Within ML-r²SCAN+rVV10 with HSE06 band edges, a Cd_{Ti} center in Ag2 Cd1 Te4 Ti1 [I-42m, no. 121] (defect formation energy minimized over growth conditions) (remark: further charges may be stable) is found to have a formation energy with Fermi level in mid gap of 0.88 eV.

Within ML-r²SCAN with HSE06 band edges, LaTe on top of GaN(10-10) (remark: this method failed a lab check) is found to have an electron barrier of 0.76 eV.

a-Ta0.38Hf0.31B0.27La0.04O2.035 was studied in ML-r²SCAN with HSE06's shift (remark: a learned potential made the glass; this method failed a lab check), where its estimated Tauc gap equals 4.97 eV.

Within ML-r²SCAN+rVV10, O1 Sr20 Te19 [P1, no. 1] is found to have an estimated band gap of 2.12 eV.

Ti3Fe4Ni2O12 [C2221] was studied in ML-r²SCAN+U and HSE06, where its static dielectric constant equals 21.3.

Ho2CuGa [P4/mmm] was studied in ML-DFT (PBEsol), where its bulk modulus equals 78 GPa.

an amorphous Ta0.9Sm0.1O2.4/GaN gate stack was studied in ML-r²SCAN with hybrid band edges (remark: a learned potential made the glass; this method failed a lab check; 4f levels left out), where its electron barrier equals 1.34 eV.

Within ML-r2SCAN meta-GGA, a-SiO2/(Th,Ce)O_x/a-HfO2 (Th:Ce = 75:25 in the interlayer) (remark: a learned potential made the glass; this method failed a lab check; the HfO2 is largely crystalline) is found to have a threshold shift of -0.440 V.

Within ML-r2SCAN meta-GGA, the interface between crystalline Hf3ZrC4 and amorphous Al2O3 (remark: a learned potential made the glass) is found to have a unrelaxed work of separation of 1.49 J/m².

Within ML-r²SCAN+rVV10 with HSE06 band edges, Cu3Au(111)/ML h-BN (remark: this method failed a lab check) is found to have an electron barrier of 3.27 eV.

amorphous Hf66Lu21Si13 oxide was studied in ML-r²SCAN with HSE06's shift (remark: a learned potential made the glass; this method failed a lab check), where its estimated Tauc gap equals 5.62 eV.

the junction between ZnxCd1−xTe (x = 0.0625) and CdxMg1−xTe (x = 0.75) grown on CdTe(001) was studied in ML-HSE06 + SOC (remark: this method failed a lab check), where its electron barrier from the first layer into the second equals 0.21 eV.

The (110) surface of CsMnBeTe4As3 [P-1] was studied in ML-r²SCAN+rVV10, where its ionization potential equals 4.46 eV.

Within ML-r²SCAN+rVV10, amorphous Si65Mg18P17 oxynitride with 32% N (remark: a learned potential made the glass) is found to have a density of 2.70 g/cm³.

Within ML-r²SCAN+rVV10, a dilute Ta solute in Sc [C2/m] is found to have a heat of solution from its element of 0.76 eV.

Within ML-r2SCAN meta-GGA, Mg1 S2 Zr1 [P6_3/mmc, no. 194] is found to have a hole mass of 0.42 m_e.